cubic ZnY<sub>2</sub>S<sub>4</sub> (Fd-3m) by ML-r²SCAN (remark: without LO-TO splitting) => maximum zone-center phonon frequency (no LO-TO splitting) 340 cm-1